Machine-learning estimates, not calculations

Task: estimate the ML-predicted r²SCAN+rVV10 result for Fd-3m YPt2(110) on P63/mmc Ti2AlC(0001).
Answer: work of separation 4.34 J/m²

Q: What does ML-predicted r²SCAN+rVV10 give for a film of orthorhombic AlGaN2(100) [wurtzite (11-20)] on orthorhombic Bi2TeO5(100)?
A: The work of separation is 1.12 J/m².

Q: What does ML-predicted r²SCAN+rVV10 give for P63/mmc Ti2GaN(0001) on Pnma HfSi(210)?
A: The work of separation is 3.9 J/m².

Task: estimate the ML-predicted r²SCAN+rVV10 result for a film of tetragonal VNi3(001) on rhombohedral BaSnF6(01-12) (remark: this method failed a lab check: work of separation).
Answer: work of separation 1 J/m²

Task: estimate the ML-predicted r²SCAN+rVV10 result for a film of TiSi2(021) [Cmcm] on hexagonal BaAg5(11-21).
Answer: work of separation 1.89 J/m²

Task: estimate the ML-predicted r²SCAN+rVV10 result for a film of AlB2-type YSi2(10-10) on orthorhombic TiGe2(111).
Answer: work of separation 1.76 J/m²

Task: estimate the ML-predicted r²SCAN+rVV10 result for a film of L12 NbIr3(110) on monoclinic Ni5Ge3(110).
Answer: work of separation 4.32 J/m²

Task: estimate the ML-predicted r²SCAN+rVV10 result for a film of cubic MgAl2O4(110) on orthorhombic LaScO3(100).
Answer: work of separation 2.83 J/m²

Q: What does ML-predicted r²SCAN+rVV10 give for a film of cubic CoAl(110) on orthorhombic Sb2Se3(100) (remark: this method failed a lab check: work of separation)?
A: The work of separation is 1.34 J/m².

Q: What does ML-predicted r²SCAN+rVV10 give for a film of cubic ScAs(100) on bcc V(100)?
A: The work of separation is 2.47 J/m².

Task: estimate the ML-predicted r²SCAN+rVV10 result for the Os(0001)/InTaO4(010) (wolframite structure) interface (remark: this method failed a lab check: a work of adhesion's change between two substrates).
Answer: work of separation 1.86 J/m²

Q: What does ML-predicted r²SCAN+rVV10 give for a film of MAX-phase Ti2GaN(0001) on fcc Au(100)?
A: The work of separation is 4.51 J/m².

Q: What does ML-predicted r²SCAN+rVV10 give for P63/mmc Zr(0001) on Fd-3m SrPd2(100)?
A: The work of separation is 3.16 J/m².

Q: What does ML-predicted r²SCAN+rVV10 give for a film of tetragonal K2PdCl4(100) on rhombohedral Bi2Se3(0001)?
A: The work of separation is 0.17 J/m².

Task: estimate the ML-predicted r²SCAN+rVV10 result for a film of tetragonal TiAl(001) on cubic TbNiSb(100) (remark: this method failed a lab check: work of separation).
Answer: work of separation 3.3 J/m²

Q: What does ML-predicted r²SCAN+rVV10 give for a film of tetragonal NbAs(101) on hcp Er(0001)?
A: The work of separation is 3.7 J/m².

Task: estimate the ML-predicted r²SCAN+rVV10 result for a film of cubic BP(100) on zinc-blende ZnTe(100).
Answer: work of separation 2.2 J/m²

Task: estimate the ML-predicted r²SCAN+rVV10 result for a film of hexagonal KSnAs(10-10) on cubic CdS(100).
Answer: work of separation 0.68 J/m²

Task: estimate the ML-predicted r²SCAN+rVV10 result for a film of cubic Ti2C(111) on rhombohedral CaSnF6(01-12) (remark: this method failed a lab check: work of separation).
Answer: work of separation 4.12 J/m²

Q: What does ML-predicted r²SCAN+rVV10 give for a film of pyrochlore Gd2Ti2O7(100) on cubic MgTe2(100)?
A: The work of separation is 0.86 J/m².

Q: What does ML-predicted r²SCAN+rVV10 give for a film of fcc Co(100) on PuBr3-type DyCl3(010) (remark: this method failed a lab check: work of separation)?
A: The work of separation is 0.73 J/m².

Q: What does ML-predicted r²SCAN+rVV10 give for a film of trigonal Cs2PtC2(10-10) on perovskite NdRhO3(001)?
A: The work of separation is 0.74 J/m².

Q: What does ML-predicted r²SCAN+rVV10 give for a film of AlB2-type YSi2(10-10) on tetragonal Sn(101)?
A: The work of separation is 1.14 J/m².

Task: estimate the ML-predicted r²SCAN+rVV10 result for a film of fcc Rh(100) on cementite-type Cr3C(011).
Answer: work of separation 5.51 J/m²